Estimated by a model fitted to DFT

| compound | functional | remark | work of separation [J/m2] |
|---|---|---|---|
| hexagonal ZrB₂(0001) deposited on rhombohedral LaAlO₃(011̄2) | ML-r2SCAN+rVV10 | this method failed a lab check: work of separation | 1.97 |
| orthorhombic Nb₅B₆(010) deposited on orthorhombic PbCl₂(001) | ML-r2SCAN+rVV10 | this method failed a lab check: work of separation | 1.63 |